Estimates for ideal, clean interfaces

Crystal & Method & Remark & Separation work [J/m²] \\
\hline
K(110) (Im3̄m)/CuAl₂(110) (I4/mcm) & ML-estimated r²SCAN+rVV10 & - & 1.1 \\
ScPd₃(100) (Pm3̄m)/Cu₂HgGeS₄(001) (I4̄2m) & ML-estimated r²SCAN+rVV10 & this method failed a lab check: work of separation & 2.3 \\
Mo₂B(101) (I4/mcm)/Sr(101̄0) (P6₃/mmc) & ML-estimated r²SCAN+rVV10 & - & 2.2 \\
SnF₄(001) (I4/mmm)/ThO₂(110) (Fm3̄m) & ML-estimated r²SCAN+rVV10 & - & 0.6 \\
Sr₃V₂O₈(011̄5) (R3̄m)/SnO(001) (P4/nmm) & ML-estimated r²SCAN+rVV10 & - & 0.4 \\
P6/mmm YCu5(11-21) on R-3m AgScO2(01-12) & ML-estimated r²SCAN+rVV10 & this method failed a lab check: work of separation & 2.1 \\
SrP(101̄0) (P6̄2m)/BiOBr(001) (P4/nmm) & ML-estimated r²SCAN+rVV10 & - & 0.6 \\
CdCN₂(011̄2) (R3̄m)/MgSc₂S₄(100) (Fd3̄m) & ML-estimated r²SCAN+rVV10 & - & 0.6 \\
Au(110) (Fm3̄m)/Ru(101̄1) (P6₃/mmc) & ML-estimated r²SCAN+rVV10 & - & 3.2 \\
Ti₃InN(110) (Pm3̄m)/Ca₂Nb₂O₇(110) (Fd3̄m) & ML-estimated r²SCAN+rVV10 & this method failed a lab check: work of separation & 2.2 \\
Nb₃Sn(111) (Pm3̄n)/SnS₂(0001) (P3̄m1) & ML-estimated r²SCAN+rVV10 & this method failed a lab check: work of separation & 3.4 \\
Ag(110) (Fm3̄m)/HfPdSn(100) (F4̄3m) & ML-estimated r²SCAN+rVV10 & this method failed a lab check: work of separation & 2.1 \\
SrHg(100) (Pm3̄m)/AgCuS(010) (Cmcm) & ML-estimated r²SCAN+rVV10 & this method failed a lab check: work of separation & 2.1 \\
Fm-3m Pt(100) on Cmce Bi2TeO6(110) & ML-estimated r²SCAN+rVV10 & this method failed a lab check: work of separation & 1.9 \\
Pnma NiGe(001) on R3m InSe(0001) & ML-estimated r²SCAN+rVV10 & this method failed a lab check: work of separation & 0.4 \\
TaC(100) (Fm3̄m)/V₂AlC(101̄0) (P6₃/mmc) & ML-estimated r²SCAN+rVV10 & - & 1.6 \\
Mg₄Nb₂O₉(0001) (P3̄c1)/SrCaSi(100) (Pnma) & ML-estimated r²SCAN+rVV10 & - & 1.7 \\
I4/mmm Ca4Sb2O(001) on F-43m GaN(100) & ML-estimated r²SCAN+rVV10 & - & 2.8 \\
Cr(110) (Im3̄m)/Al(111) (Fm3̄m) & ML-estimated r²SCAN+rVV10 & - & 3.8 \\
ZrSi(010) (Cmcm)/Ba₂MgWO₆(100) (Fm3̄m) & ML-estimated r²SCAN+rVV10 & this method failed a lab check: work of separation & 1.2 \\
YPt₃(110) (Pm3̄m)/LaLuO₃(100) (Pnma) & ML-estimated r²SCAN+rVV10 & this method failed a lab check: work of separation & 2.3 \\
LaGa₂(101̄1) (P6/mmm)/TaGe₂(101̄0) (P6₂22) & ML-estimated r²SCAN+rVV10 & - & 2.3 \\
Rh(100) (Fm3̄m)/BiO₂(100) (C2/c) & ML-estimated r²SCAN+rVV10 & this method failed a lab check: work of separation & 2.1 \\
Cmc21 HfGeTe4(010) on Pm-3m PbTiO3(110) & ML-estimated r²SCAN+rVV10 & - & 0.3 \\
ScPd₃(100) (Pm3̄m)/AlInN₂(010) (Pmc2₁) [wurtzite (10-10)] & ML-estimated r²SCAN+rVV10 & this method failed a lab check: work of separation & 2.9 \\
R-3m MoB2(01-12) on P63/mmc Ti(10-11) & ML-estimated r²SCAN+rVV10 & - & 5.6 \\
NiB(111) (Cmcm)/As₂Te₃(001) (C2/m) & ML-estimated r²SCAN+rVV10 & this method failed a lab check: work of separation & 0.8 \\
I4/mcm Ir3Si(001) on P63/mmc Ru(10-11) & ML-estimated r²SCAN+rVV10 & - & 5.8 \\
LiGa(111) (Fd3̄m)/La(100) (Fm3̄m) & ML-estimated r²SCAN+rVV10 & - & 1.6 \\
Sb₂TeSe₂(0001) (R3m)/GaS(0001) (P6₃/mmc) & ML-estimated r²SCAN+rVV10 & - & 0.2 \\
YB₄(001) (P4/mbm)/HfRu(100) (Pm3̄m) & ML-estimated r²SCAN+rVV10 & - & 5.7 \\
Pbcn Mo2C(010) on P63/mmc Pt2B(0001) & ML-estimated r²SCAN+rVV10 & - & 4.1 \\